ML estimates for possibly hypothetical materials (not first-principles results)

indium zirconium fluoride (InZrF5) [Immm, #71] was studied in ML-HSE06, where its estimated Eg equals 4.46 eV.